These calculated values have been blurred a little, so none is exact.

For BiOCl on PtTe2 (remark: unreliable, as it has next to no gap), the approximate r²SCAN+rVV10 with HSE06 band edges conduction band lineup (BiOCl measured from PtTe2) is about -1.1 eV.
The segregation energy at the most favorable site for Y in Ta at 400 K, according to approximate r2SCAN, is -1.5 eV.
The ΔE_seg (In0.5Al0.5As bulk → interface) for an interfacial Mg impurity occupying the Al, Ga or In site in the In0.5Al0.5As-on-In0.5Ga0.5As(001) heterostructure (1.44·10¹⁴ at./cm²), according to approximate r2SCAN, is -0.08 eV.
The approximate r²SCAN with HSE06 band edges p-type Schottky barrier for VRh on H-terminated diamond(111) (remark: this method failed its lab check) is 1.52 eV.
The table lists the approximate HSE06 association energy (neutral pair from neutral constituents, energy cost of separating the pair) for the (H_{i}–V_{O}) defect complex in c-In2O3 (remark: the atom fills the vacancy) as about 0.84 eV.
If you need the p-type Schottky barrier for the cubic CuAu3 (110)/rhombohedral BaTiO3 (11-20) interface (remark: this method failed a lab check: a barrier's change between two metals on one substrate), approximate r²SCAN+rVV10 with HSE06 band edges gives 3.35 eV.
Checked the approximate r2SCAN E(Ge site, 1st atomic layer of Si0.25Ge0.75) − E(main interface site) for C in place of Ge or Si at the interface of Ge on Si0.25Ge0.75(001) (1.59×10¹⁴ per cm²) (remark: the alloy is an ordered stand-in) and got -0.02 eV.
In this work, the association energy (S_{As}^{•} + Te_{As}^{•} -> (S_{As}–Te_{As})^{••}, energy cost of separating the pair) for the (Te_{As}–S_{As}) defect complex in cubic GaAs at the approximate r2SCAN level is -0.49 eV.
Approximate HSE06 | the (H_{i}–Ca_{Ga}) defect complex in beta-Ga2O3 | association energy (neutral pair from neutral constituents, energy cost of separating the pair) | about 4.29 eV
Method: approximate r²SCAN+rVV10 with HSE06 band edges; property: conduction band lineup (ScAlO3 measured from SrMg2Sb2); structure: the orthorhombic ScAlO3 (110)/trigonal SrMg2Sb2 (10-11) heterojunction; value: 1.1 eV.
In the approximate r2SCAN description of Ru_{i} diffusion in polar orthorhombic HfO2 (Pca21, q = +1, unpaired electrons: 1), the activation barrier for migration along the (0 1 0) plane (upper bound) is about 2.71 eV.
The approximate r2SCAN lowest energy found relative to the nearest-neighbour configuration for defects 3.65 Å apart in charge state +1 for the (In_{Ga}–F_{O}) defect complex in monoclinic Ga2O3 is about 0.18 eV.
Going by approximate r2SCAN, the upper bound to the energy barrier for migration in three dimensions for C_{i} diffusion in zircon-type HfSiO4 (I41/amd, q = -2) should be about 1.27 eV.
